Surrogate-model predictions for real and hypothetical materials.

[ML-r2SCAN with hybrid band edges] 4H-SiC covered by a-Ta0.9B0.1O1.75N0.44 (remark: a learned potential made the glass; this method failed a lab check): conduction-edge offset (insulator minus the semiconductor) = -0.02 eV
[ML-r2SCAN with hybrid band edges] germanium covered by a-Be0.6La0.4O1.4 (remark: a learned potential made the glass; this method failed a lab check): conduction-edge offset (insulator minus the semiconductor) = 3.26 eV
[ML-r2SCAN with hybrid band edges] germanium covered by a-Zr0.9Si0.1O2 (remark: a learned potential made the glass; this method failed a lab check): conduction-edge offset (insulator minus the semiconductor) = 2.26 eV
[ML-r2SCAN with hybrid band edges] SiGe covered by a-Al0.6Gd0.4O1.5 (remark: a learned potential made the glass; this method failed a lab check): conduction-edge offset (insulator minus the semiconductor) = 2.27 eV
[ML-r2SCAN with hybrid band edges] amorphous Sc0.5B0.5O1.09N0.27 on GaN (remark: a learned potential made the glass; this method failed a lab check): conduction-edge offset (insulator minus the semiconductor) = 2.51 eV
[ML-r2SCAN with hybrid band edges] silicon covered by a-Sc0.6Ta0.4O1.9 (remark: a learned potential made the glass; this method failed a lab check): conduction-edge offset (insulator minus the semiconductor) = 1.06 eV
[ML-r2SCAN with hybrid band edges] single-layer tungsten diselenide covered by a-La0.7Y0.3O1.29As0.14 (remark: a learned potential made the glass; this method failed a lab check): conduction-edge offset (insulator minus the semiconductor) = 2.72 eV
[ML-r2SCAN with hybrid band edges] 4H-SiC covered by a-Zn0.7Er0.3O0.7N0.3 (remark: a learned potential made the glass; this method failed a lab check; 4f levels left out): conduction-edge offset (insulator minus the semiconductor) = -1.40 eV
[ML-r2SCAN with hybrid band edges] 3C-SiC covered by a-Y0.6Al0.4O1.5 (remark: a learned potential made the glass; this method failed a lab check): conduction-edge offset (insulator minus the semiconductor) = 2.86 eV
[ML-r2SCAN with hybrid band edges] InGaAs2 covered by a-Ti0.7Si0.3O1.22N0.52 (remark: a learned potential made the glass; this method failed a lab check): conduction-edge offset (insulator minus the semiconductor) = 1.53 eV
[ML-r2SCAN with hybrid band edges] amorphous Zr0.8Al0.2O1.38N0.35 on monolayer WSe2 (remark: a learned potential made the glass; this method failed a lab check): conduction-edge offset (insulator minus the semiconductor) = 0.99 eV
[ML-r2SCAN with hybrid band edges] single-layer tungsten diselenide covered by a-CaO (remark: a learned potential made the glass; this method failed a lab check): conduction-edge offset (insulator minus the semiconductor) = 2.37 eV